At the ML-r2SCAN level, CuIrV2 in Cmmm, orthorhombic shows a largest spin moment within a sphere of 0.66 μB.